Estimated by a model fitted to DFT

surrogate HSE06 run on wurtzite ZnO in P63mc, complex of substitutional Na on the Zn sublattice and a F_i interstitial (remark: shallow levels aren't counted) finished: transition level for 0/-1 relative to the VBM = 0.68 eV
ML-HSE06 run on alpha-Al2O3, Cl on O's site next to interstitial K (remark: shallow levels aren't counted) finished: (+2/0) level measured from the valence band maximum = 7.02 eV
ML-predicted HSE06 run on zinc-blende AlAs in F-43m, S on As's site next to Sb on Al's site (remark: shallow levels aren't counted) finished: transition level for +2/+1 relative to the VBM = 0.41 eV
ML-HSE06 run on wurtzite GaN in P63mc, Ti_Ga-O_i pair (remark: shallow levels aren't counted) finished: +1/-1 level, VBM-referenced = 2.1 eV
estimated HSE06 hybrid DFT run on 4H-SiC in P63mc, Bi on C's site next to vanadium (V, which isn't a vacancy) on C's site (remark: shallow levels aren't counted) finished: transition level above valence band (+2/+1) = 1.55 eV
ML-estimated HSE06 run on bulk 2H-WSe2, Hf_W substitutional defect as a nearest neighbour of a vacancy left by a missing W atom (remark: shallow levels aren't counted) finished: thermodynamic charge transition level (-1/-2) from the valence band = 0.72 eV
ML-estimated HSE06 run on quartz-type GeO2, vacancy of Ge next to interstitial Be (remark: shallow levels aren't counted) finished: (+2/+1) level measured from the valence band maximum = 1.08 eV
ML-estimated HSE06 run on wurtzite AlN in P63mc, aluminum atom occupying a nitrogen site paired with manganese in place of one aluminum atom (remark: shallow levels aren't counted) finished: energy of the -1/-2 transition above the valence band top = 4.78 eV
ML-estimated HSE06 run on crystalline InGaZnO4, with Ga and Zn ordered in rows, H at an interstitial site and K on the Ga sublattice side by side (remark: shallow levels aren't counted) finished: +1/0 level relative to the VBM = 0.77 eV
estimated HSE06 run on monoclinic HfO2, F_O substitution paired with La substituting for Hf (remark: shallow levels aren't counted) finished: ε(+1/0) − E_V = 0.51 eV
ML-estimated HSE06 run on MgO in Fm-3m, interstitial Na atom directly beside the Sn-on-Mg substitution (remark: shallow levels aren't counted) finished: ε(+3/+1) above the valence band maximum = 4.04 eV
ML-predicted HSE06 run on litharge-type SnO, Al_Sn-Sb_Sn complex (remark: shallow levels aren't counted) finished: +1/0 ionization level above the VBM = 0.09 eV
ML-estimated HSE06 run on sinoite (Si2N2O), single O atom replacing N next to one Se atom in place of a host O atom (remark: shallow levels aren't counted) finished: (+1/-1) level measured from the valence band maximum = 4.3 eV
estimated HSE06 run on HfZrO4 in Pc, substitutional Na on the Zr sublattice next to a Ta atom occupying a Hf site, an ordered alloy (remark: shallow levels aren't counted) finished: transition level above valence band (-4/-6) = 5.51 eV
estimated HSE06 run on bulk 2H-WS2, nearest-neighbor pair of a H atom at an interstitial site and Na at a W site (remark: shallow levels aren't counted) finished: transition level for -1/-2 relative to the VBM = 0.57 eV
ML-HSE06 run on rhombohedral LaAlO3 in R-3c, Si_O-N_i complex (remark: shallow levels aren't counted) finished: thermodynamic 0/-1 level above the valence band = 3.25 eV
estimated HSE06 run on anatase (TiO2), nearest-neighbor pair of yttrium at a titanium site and carbon on the oxygen site (remark: shallow levels aren't counted) finished: transition level above valence band (+5/+3) = 2.61 eV
ML-predicted HSE06 run on wurtzite BeO, B_Be-S_O complex (remark: shallow levels aren't counted) finished: transition level above valence band (+3/+1) = 0.39 eV
estimated HSE06 run on sphalerite ZnTe, As-on-Te substitution in the first coordination shell of the Ca_Zn substitutional defect (remark: shallow levels aren't counted) finished: +1/0 charge-state transition energy above the VBM = 0.12 eV
ML-HSE06 run on alpha-quartz SiO2, nearest-neighbour pair of C on the O sublattice and Te at a site normally held by O (remark: shallow levels aren't counted) finished: 0/-1 thermodynamic level (from VBM) = 5.27 eV
surrogate HSE06 run on BN in F-43m, Cu on the B sublattice in the first coordination shell of the O_N substitutional defect (remark: shallow levels aren't counted) finished: energy of the +1/0 transition above the valence band top = 0.3 eV
ML-estimated HSE06 run on β-Ga2O3, substitutional Ge on the Ga site with the K_Ga substitutional defect as its nearest neighbour (remark: shallow levels aren't counted) finished: +1/0 charge-state transition energy above the VBM = 1.1 eV
surrogate HSE06 run on monoclinic ZrO2, zirconium vacancy paired with a vacancy on the zirconium site (remark: shallow levels aren't counted) finished: position of the 0/-1 level above the VBM = 1.71 eV
estimated HSE06 run on tetragonal SrTiO3 in I4/mcm, complex of a Li atom occupying a Ti site and Zr in place of one Sr atom (remark: shallow levels aren't counted) finished: transition level above valence band (-1/-2) = 3.37 eV